# Properties predicted by machine learning for possibly hypothetical materials (not simulated directly)

CuLu2O4(100) (Fd-3m, cubic), from the bulk band edges
functional: ML-r2SCAN+U
ionization potential (IP): 5.2 eV

tin(II) sulfate(100) (Fm-3m, cubic), from the bulk band edges
functional: ML-HSE
ionization potential (IP): 7.5 eV

arsenic(V) sulfide(011) (P212121, orthorhombic), from the bulk band edges
functional: ML-HSE
ionization potential (IP): 6.5 eV

aluminum orthovanadate(001) (Cmcm, orthorhombic), from the bulk band edges
functional: ML-HSE
ionization potential (IP): 8.2 eV

caesium metaarsenite(10-1) (C2/c, monoclinic), from the bulk band edges
functional: ML-HSE
ionization potential (IP): 5.3 eV

Ca2K2S6U(10-1) (C2/m, monoclinic), from the bulk band edges
functional: ML-r²SCAN
ionization potential (IP): 5.3 eV

I6PtTl2(111) (Fm-3m, cubic), from the bulk band edges
functional: ML-r2SCAN+rVV10
ionization potential (IP): 6.0 eV

Cs2Al2Nb2O7 (Imm2), (010) surface, from the bulk band edges
functional: ML-HSE
ionization potential (IP): 2.2 eV

STe(001) (Fddd, orthorhombic), from the bulk band edges
functional: ML-HSE
ionization potential (IP): 5.1 eV

CaSnTe2(10-17) (R-3m, rhombohedral), from the bulk band edges
functional: ML-r2SCAN+rVV10
ionization potential (IP): 4.2 eV

cadmium zirconate(0001) (R-3, rhombohedral), from the bulk band edges
functional: ML-HSE
ionization potential (IP): 6.8 eV

Ba3Rh(CN)3 (P63/m), (11-20) surface, from the bulk band edges
functional: ML-HSE
ionization potential (IP): 2.1 eV

N2SrZr(201) (Pnma, orthorhombic), from the bulk band edges
functional: ML-r²SCAN
ionization potential (IP): 3.2 eV

BaBiO2Cl (Cmcm), (010) surface, from the bulk band edges
functional: ML-HSE
ionization potential (IP): 6.5 eV

InO6Sb3(001) (C2, monoclinic), from the bulk band edges
functional: ML-r²SCAN
ionization potential (IP): 5.7 eV

F4KNaO2W(001) (P4/nmm, tetragonal), from the bulk band edges
functional: ML-HSE
ionization potential (IP): 8.5 eV